Machine-learning estimates, not calculations

Pm-3m PrMg(100) on Pm-3m NiAl(110)
functional: ML-estimated r2SCAN+rVV10
work of separation (WoS): 2.38 J/m^2

Pm-3m HoTl(110) on Fm-3m Au(111)
functional: ML-estimated r2SCAN+rVV10
work of separation (WoS): 2.55 J/m^2

film of YGe(001) on Li2Se(111)
functional: ML-estimated r2SCAN+rVV10
remark: this method failed a lab check: work of separation
work of separation (WoS): 0.77 J/m^2

Im-3m Li(110) on Pnma Ca2Si(100)
functional: ML-estimated r2SCAN+rVV10
remark: this method failed a lab check: work of separation
work of separation (WoS): 0.99 J/m^2